Estimated by a model fitted to DFT

{"formula": "diamond-cubic germanium", "case": "interstitial gold diffusion, q = +1", "xc": "ML-r2SCAN", "migration barrier [eV]": 0.29}
{"formula": "4H-silicon carbide", "case": "migration of the N_{C}–V_{C} pair, q = 0", "xc": "surrogate r2SCAN", "migration barrier [eV]": 3.82}
{"formula": "bulk 2H-tungsten diselenide", "case": "interstitial antimony diffusion, q = -1", "xc": "ML-predicted r2SCAN", "migration barrier [eV]": 1.12}
{"formula": "wurtzite aluminum nitride", "case": "interstitial strontium diffusion, q = +2", "xc": "ML-estimated r2SCAN", "migration barrier [eV]": 1.27}